# Approximate values from a learned model for real and hypothetical materials (not simulated directly)

1. Ta3Sc4 (Immm), (130) surface: ML-r2SCAN WF 3.33 eV
2. Ni(SH)₂ (2L): ML-r2SCAN+rVV10 (remark: this method failed a lab check) work of separation W_sep 0.445 J m⁻²